Surrogate-model predictions

Calculations on the Cd_Ga-In_Ga pair in β-Ga2O3 with surrogate HSE06 (remark: shallow levels aren't counted) yield a thermodynamic charge transition level (+1/0) from the valence band of 0.56 eV.
With surrogate HSE06, we obtain for the Be_Si-V_Si complex in zinc-blende SiGe (space group F-43m) (an ordered alloy) a binding energy (positive if they attract) (Be_Si(-2) + v_Si(+1) + h⁺ → Be_Si–v_Si(0)) of 0.9 eV.
With estimated HSE06, we obtain for C on the N site paired with a N vacancy [0] in Si2N2O (orthorhombic) a rate-limiting migration barrier of 4.72 eV.
With ML-predicted HSE06, we obtain for an interstitial O atom immediately neighbouring O at an interstitial site in 2H-AlN (remark: shallow levels aren't counted) a thermodynamic +1/0 level above the valence band of 0.39 eV.
With ML-estimated HSE06, we obtain for Hf substituting Ge and migrating via a Ge vacancy carrying total charge 0 in Ge (diamond-cubic) a migration barrier of 1.73 eV.
With ML-predicted HSE06, we obtain for a complex of the V_Hf defect and one P atom in place of a host Zr atom at nearest-neighbour separation in Hf0.5Zr0.5O2 in hafnia's polar orthorhombic form, with Hf and Zr in alternate (001) planes a binding energy (positive if they attract) (P_Zr(+1) + v_Hf(-4) → P_Zr–v_Hf(-3)) of 1.68 eV.
With ML-estimated HSE06, we obtain for interstitial C next to interstitial Ni in diamond cubic Si (space group Fd-3m) a fixed-charge binding energy for C_i(+1) + Ni_i(0) → C_i–Ni_i(+1) of 0.73 eV.
Calculations on a nearest-neighbor pair of an O atom at an interstitial site and B at a Hf site in monoclinic HfO2 with ML-HSE06 yield a pair binding energy for a Fermi level at the host's own trapped hole's level of 0.8 eV.
Calculations on the 1NN complex of B on the C sublattice with a single In atom replacing C in 4H-SiC with estimated HSE06 yield a pair binding energy at total charge 0 of 1.23 eV.
Calculations on interstitial Li next to interstitial Mn in rhombohedral LaAlO3 with ML-HSE06 (remark: shallow levels aren't counted) yield a transition level above valence band (+1/0) of 4.69 eV.
With ML-predicted r2SCAN, we obtain for Cr in interstitial configuration carrying total charge 0 in zinc-blende GaAs a migration barrier of 0.6 eV.
Calculations on a nearest-neighbor pair of interstitial gallium and rhenium replacing a gallium atom in wurtzite GaN (space group P63mc) with estimated HSE06 (remark: shallow levels aren't counted) yield a depth of the +2/+1 level below the CBM of 1.07 eV.